Machine-learning estimates, not calculations

compound  space group  system  method  remark  transition level below conduction band (+2/-1) [eV]
monoclinic HfO2  P21/c  N on O's site next to Sn on Hf's site  estimated DFT-HSE06  shallow levels aren't counted  3.95